Estimates, from a fitted model

Columns: ML-estimated melting point [K]; ML-estimated bulk modulus B [GPa]; ML-estimated Debye temperature [K]; ML-estimated Young's modulus [gigapascals]
Pbam K3Nb5O14: 1600 96 420 134
C2/m Te3P2: 630 26.6 180 43.2
LaSi6: 1300 92 460 123
Lu4Ge5: 1600 92 280 135
OsBi2: 1200 94 190 115
Nd2O7Re2: 2000 170 430 198
Pnma LiSCN: 520 14.4 250 19.0
Gd8Ru2Au: 1200 55 180 63
RbCdI3: 660 14.9 110 18.3
Ba3InSb3: 1400 30.1 170 44.7
Tl3Sb2I9: 640 15.0 110 19.3
Tl5La3: 1400 52 150 58
TlEuMgS4: 1200 44.5 210 45.7
CsPdF4: 790 28.1 190 33.4
Sc2CdTe0.58S3.42: 1600 75 280 69
P63/m La0.98Tb0.02I3: 1000 24.2 140 30.1
Na2TeBr6: 740 15.5 140 17.5
CuIn2Se3Br: 1100 30.7 180 39.1
Ta3Ni: 2200 233 300 277
ordered Zn0.5Cd0.5: 590 52 250 75
Mn2NiSi: 1500 166 480 239
Ti2In2O7: 1800 207 530 232
Ca0.45Ba0.55F2: 1500 62 340 77
CaCl2O6: 600 24.6 290 32.5
Pmma CuSiS3: 1000 32.4 280 43.3
Ba2InGeN: 1200 43.6 210 58
P63/mmc GaPb2: 450 43.3 120 36.8
HoAl16Cd2Ti6Pd7: 1500 128 400 173
CdRh: 1600 149 290 147
Pm-3m NaIn3: 600 32.7 170 30.9
CeIn4: 1200 59 180 65
K3YCl6: 980 16.5 210 21.5